Values estimated by a neural network (not calculations):

[ML-r2SCAN+rVV10 with HSE06 band edges] YGe3(010) [Cmcm]/LaAlO3(110) [Pm-3m] contact (remark: this method failed a lab check): Schottky barrier height for electrons = 0.45 eV
[ML-r2SCAN+D3] amorphous Sb17Si23As17Te43 (remark: a learned potential made the glass): predicted bandgap without tail states = 1.17 eV